Estimates from a network trained on simulations for real and hypothetical materials (not first-principles results).

| formula | method | interfacial energy [J m⁻²] |
|---|---|---|
| HfPt3 on c-BN(110) | ML-DFT (r2SCAN) | 3.9 |
| Cu3Se2 contact to ZnS (001) | ML-DFT (r2SCAN) | 0.6 |
| Ti2AlC contact to Si (001) | ML-DFT (r2SCAN) | 0.0 |
| RuB2 contact to α-Ga2O3 (11-20) | ML-DFT (r2SCAN) | 0.1 |
| Er5Si3 on Si(110) | ML-DFT (r2SCAN) | 0.6 |
| MoNi3 on GaN(0001) | ML-DFT (r2SCAN) | 2.1 |
| PdPb2 contact to InGaP2 (110) | ML-DFT (r2SCAN) | 0.6 |
| NbB contact to AlGaSb2 (110) | ML-DFT (r2SCAN) | 1.5 |
| Ti contact to BeTe (001) | ML-DFT (r2SCAN) | 0.1 |
| Re on Si(001) | ML-DFT (r2SCAN) | 1.1 |
| CaAu5 contact to In2AsP (110) | ML-DFT (r2SCAN) | 0.1 |
| ScPt contact to InGaP2 (001) | ML-DFT (r2SCAN) | 0.1 |
| Pd2B on ZnTe(001) | ML-DFT (r2SCAN) | 0.7 |
| Ti3Au contact to 3C-SiC (001) | ML-DFT (r2SCAN) | 1.5 |
| ScIn3 contact to Ga2AsP (001) | ML-DFT (r2SCAN) | 0.3 |
| Ti5Si3 contact to AlGaAs2 (110) | ML-DFT (r2SCAN) | 0.8 |
| Mo3P on 4H-SiC(000-1) | ML-DFT (r2SCAN) | 1.9 |
| Pd3Sn on InAs(001) | ML-DFT (r2SCAN) | 0.6 |
| HfGa3 on GaN(0001) | ML-DFT (r2SCAN) | 0.7 |
| Mg contact to 4H-SiC (000-1) | ML-DFT (r2SCAN) | 1.1 |
| HfGe2 contact to β-Ga2O3 (001) | ML-DFT (r2SCAN) | -1.3 |
| NiSb2 contact to Si (001) | ML-DFT (r2SCAN) | 0.7 |
| Ti2Pd on AlGaAs2(110) | ML-DFT (r2SCAN) | 0.4 |
| Mg5Ga2 contact to AlN (10-10) | ML-DFT (r2SCAN) | 1.6 |
| TaSn2 on CdS(10-10) | ML-DFT (r2SCAN) | 0.7 |
| Mo2B contact to 6H-SiC (000-1) | ML-DFT (r2SCAN) | 2.5 |
| Yb contact to GaAs (001) | ML-DFT (r2SCAN) | -2.7 |
| ScGa2 contact to Si (001) | ML-DFT (r2SCAN) | 0.7 |
| NbPt2 contact to InGaAs2 (001) | ML-DFT (r2SCAN) | 1.1 |
| HfSn on AlAs(001) | ML-DFT (r2SCAN) | 0.5 |
| Tm on c-BN(110) | ML-DFT (r2SCAN) | 0.7 |
| TiS on Ge(001) | ML-DFT (r2SCAN) | 1.1 |